These notes report only estimates from a machine-learned model of what the named methods would give, not calculations or measurements. Some random noise has been added.

With exchange and correlation described by ML-HSE06, the pair binding energy (energy of the isolated neutral defects minus that of the neutral pair) for the nearest-neighbour configuration of substitutional H on the S site and the Ag interstitial in bulk 2H-WS2 is 1.6 eV.
With exchange and correlation described by ML-HSE06, the binding energy (neutral pair relative to its separate neutral parts, positive if bound) for one H atom in place of a host O atom next to a single Fe interstitial in hexagonal La2O3 is 3.5 eV.
Density functional theory with ML-HSE06 puts the association energy (energy released on pairing, with all species neutral) for the 1NN complex of the Mn interstitial with substitutional Bi on the O site in monoclinic HfO2 at 2.6 eV.
As for the Li interstitial and the Na-on-Zn substitution in adjacent positions in the ZnTe lattice (remark: all defects neutral), the pairwise binding energy with ML-HSE06 comes out at about 2.6 eV.
Result for the S-on-O substitution directly beside the Sb-on-Mg substitution in rock-salt MgO (remark: all defects neutral), ML-HSE06 level, pairwise binding energy: 0.4 eV.
This section concerns Cd occupying one Hf site paired with P on the Hf sublattice at nearest-neighbour distance in HfO2 (Pca21), whose pair binding strength (energy by which the neutral pair lies below its separate neutral constituents) in ML-HSE06 is 5.2 eV.
The pair binding energy (energy of the isolated neutral defects minus that of the neutral pair) for F at a site normally held by Te immediately neighbouring Na at a site normally held by Cd in CdTe (F-43m), according to ML-HSE06, is 2.6 eV.
The ML-HSE06 value of the defect-pair binding energy (all species neutral, positive for attraction) for a defect pair in SnO2 with interstitial Sc next to the Br_O substitutional defect is -0.5 eV.
The ML-HSE06 pair binding energy for a single Co interstitial next to interstitial Pt in monoclinic ZrO2 (remark: all defects neutral) is -0.57 eV.
The ML-HSE06 functional places the neutral-pair binding energy for the nearest-neighbour pair of the P monovacancy and Se occupying one P site in zinc-blende GaP at 1.25 eV.
Going by ML-HSE06, the pair binding energy (neutral charge states, negative if unbound) for a defect pair in zinc-blende GaP with a single P vacancy next to one Zr atom in an interstitial position should be 2.8 eV.
